According to ML-r2SCAN meta-GGA, Ba4LaY4 in No. 119 has a mean sound speed of 1.7 km/s.